At the ML-r²SCAN level, Al$_{8}$Mn$_{4}$Ti (I4/mmm, #139) shows an unscreened plasma frequency of 3.01 eV. According to ML-r²SCAN, SnPdBaGe$_{2}$ (I4mm, #107) has an unscreened plasma frequency of 4.79 eV. At the ML-r2SCAN+rVV10 level, LuI$_{2}$ (P$\bar{3}$m1, #164) shows an unscreened plasma frequency of 3.06 eV. According to ML-r2SCAN, from the Fermi surface, SnCu$_{4}$Ge$_{3}$ (Amm2, #38) has a mean free-carrier plasma frequency ω$_{pl}$ of 6.84 eV. According to ML-r²SCAN, MgAg12In3 (P4/mmm) has an unscreened plasma frequency of 7.68 eV. At the ML-r²SCAN level, Sr2In3Co (Cmcm) shows an unscreened plasma frequency of 2.13 eV. According to ML-r²SCAN, LaPd2 (I41/amd) has an unscreened plasma frequency of 3.35 eV. At the ML-r²SCAN level, Be$_{3}$Rh$_{2}$NiHf$_{3}$ (P$\bar{6}$2m, #189) shows an unscreened plasma frequency of 3.83 eV. According to ML-r²SCAN, MgTi6Al3Ni5Ge3 (R3m) has an unscreened plasma frequency of 1.32 eV. According to ML-r²SCAN, Cu$_{2}$PtPd$_{9}$ (P4/mmm, #123) has an unscreened plasma frequency of 5.13 eV. According to ML-r²SCAN, SnInMg$_{6}$ (P4/mmm, #123) has an unscreened plasma frequency of 6.91 eV. According to ML-r²SCAN, In$_{10}$Zn$_{4}$Y$_{5}$La$_{5}$ (F$\bar{4}$3m, #216) has an unscreened plasma frequency of 1.57 eV.